## AuCu3 on 4H-SiC(000-1)
ML-r²SCAN results
areal energy density of the interface: 1.6 J m⁻²

## Pd₂Ga/Ge(100) interface
ML-r²SCAN results
areal energy density of the interface: 0.7 J m⁻²